Estimated by a model fitted to DFT

Within surrogate HSE, a Na-on-Zr substitution next to a La-on-Zr substitution in m-zirconia is found to have a binding energy (positive if they attract) (between neutral defects) of 1.47 eV.
Within surrogate HSE, substitutional Zn next to substitutional Y in diamond cubic silicon [Fd$\bar{3}$m, #227] is found to have a binding energy (positive if they attract) (between neutral defects) of 1.98 eV.
Within surrogate HSE, Mn on Hf's site next to S on O's site in monoclinic HfO2 [P21/c] is found to have a binding energy (positive if they attract) (Mn_Hf(-2) + S_O(0) → Mn_Hf–S_O(-2)) of 0.94 eV.
A Mg-on-Si substitution next to a Ga-on-C substitution in 4H-silicon carbide [P6$_{3}$mc, #186] was studied in ML-HSE, where its binding energy (positive if they attract) (Fermi level at the valence band's top) equals 1.97 eV.
Within estimated HSE, an O interstitial next to a Si-on-Zr substitution in monoclinic ordered Hf$_{0.5}$Zr$_{0.5}$O$_{2}$ [Pc, #7] (atomically ordered alloy) is found to have a binding energy (positive if they attract) (between neutral defects) of 0.89 eV.
Within ML-HSE, a Si vacancy next to a Zn-on-Si substitution in beta-silicon nitride is found to have a binding energy (positive if they attract) (Zn_Si(-2) + v_Si(-4) → Zn_Si–v_Si(-6)) of -2.57 eV.
Within surrogate HSE, a Re-on-Ga substitution next to a Li-on-Ga substitution in monoclinic InGaZnO$_{4}$ (IGZO) [P2/m, #10] (atomically ordered alloy) is found to have a binding energy (positive if they attract) (Li_Ga(-2) + Re_Ga(+2) → Li_Ga–Re_Ga(0)) of 1.75 eV.
Within ML-predicted HSE, an interstitial Cr atom next to a Lu-on-Al substitution in 2H-aluminum nitride is found to have a binding energy (positive if they attract) (Fermi level at the valence band's top) of 0.21 eV.